MnInN2 (P3m1) / ML-DFT (r2SCAN) / lead of parallel spins over the best other order: -53 meV per magnetic atom
ScNb4Te8 (P6_3/mmc) / ML-r2SCAN+rVV10 / reflectance (650 nm): 40 %
cubic LaCd(110) on top of orthorhombic ScAlN2(110) [wurtzite (10-10)] / ML-r2SCAN+rVV10 / shortest distance across: 2.4 Å
Mg14ZnMnO16 (Pmmm), T/K = 300 / ML-r2SCAN+U / median free path (heat carriers): 227 nm
strontium fluorapatite (Sr5(PO4)3F) / ML-r2SCAN + spin-orbit coupling / r2SCAN gap with the coupling: 6.1 eV
PbLuO3Cl (Pnma) / ML-DFT (r2SCAN) / distance to the next valence band: 0.00 eV
Ce10Se2S3N10 (Ima2) / ML-DFT (r2SCAN) / strongest infrared line: 321 cm-1
NbO(H2TaO4)2 (P4/ncc) / ML-r2SCAN+U shifted to the HSE06 gap / onset of direct absorption at 1 per μm: 3.0 eV
CsSi3BP4 (P1) / ML-r2SCANh / predicted least direct gap: 2.1 eV
La5In3 (I4/mcm) / ML-DFT (r2SCAN) / transverse sound speed: 1.5 km/s
Sr3Pb2O7 (Ima2) / ML-DFT (r2SCAN) / reflectance below the gap: 0.14
NaLi7Sc8O16 (P1), T/K = 300 / ML-DFT (r2SCAN) / lattice thermal diffusivity: 1.3 mm²/s
AlZrAsO6 (P4_2nm) / ML-r2SCAN+U / vibrational free energy (100 K): 80 meV/atom
Na6DyCrOF13 (P2/m) / ML-DFT (r2SCAN) (remark: 4f moments left out) / Curie Weiss temperature: -6 K
Ba3P3N7 (P2/c), T/K = 300 / ML-DFT (r2SCAN) / lattice thermal diffusivity: 3.6 mm²/s
YBa2In3Se6 (C2/m) / ML-r2SCAN+rVV10 / predicted least direct gap: 1.4 eV